Au(100) [Fm-3m] deposited on CuGaS<sub>2</sub>(101) [I-42d], fit 2; ML-r2SCAN+rVV10 (remark: this method failed a lab check); work of separation 1.15 J/m²
Sc3GaC3 (space group Pmma), neutral Sc vacancy, Sc-rich; ML-r²SCAN; formation energy 4.36 eV
ZrGa<sub>2</sub>/CdZnTe<sub>2</sub>(110) interface; ML-r2SCAN with HSE06 band edges (remark: this method failed a lab check); electron barrier 0.54 eV
Ag2ZnSiSe2Te2 (space group C2), Ag migration by the interstitial mechanism, charge: 1, path: the easiest; ML-HSE06 on a learned potential's paths; migration barrier 0.16 eV